Approximate values: calculated results with some random noise added.

Question: For La on Ca's site next to interstitial F in CaF2 (Fm-3m) (remark: the host may rearrange around La_Ca–F_i(-1)), what is the binding energy (positive if they attract) (La_Ca(0) + F_i(-1) → La_Ca–F_i(-1)) in approximate r2SCAN meta-GGA? Answer: 0.62 eV.
Approximate HSE06 hybrid DFT | a Cl-on-C substitution paired with a Sc-on-Si substitution (Cl(C)–Sc(Si)) in 4H-SiC | binding energy (positive if they attract) (Fermi level at the valence band's top) | 2.1 eV
Note on N on O's site next to interstitial H in anatase TiO2 (I41/amd) (remark: the host may rearrange around N_O–H_i(+8); N_O–H_i(+8) may not be converged; the host may rearrange around N_O(+7); N_O(+7) may not be converged): binding energy (positive if they attract) (N_O(+7) + H_i(+1) → N_O–H_i(+8)) with approximate HSE06 hybrid DFT is about -0.68 eV.
If approximate HSE06 hybrid DFT is used for a Ca-on-Ga substitution paired with a Ga monovacancy (Ca(Ga)–V(Ga)) in hexagonal GaN (remark: Ca_Ga–v_Ga(+2) can rearrange into a lower defect; the host may rearrange around Ca_Ga–v_Ga(+2); Ca_Ga–v_Ga can rearrange into a lower defect), the resulting binding energy (positive if they attract) (Fermi level at the valence band's top) is 2.80 eV.
If you need the binding energy (positive if they attract) (Fermi level at mid-gap) for Na on Sn's site next to interstitial H in alpha-SnO (P4/nmm), approximate HSE06 hybrid DFT gives about 0.4 eV.
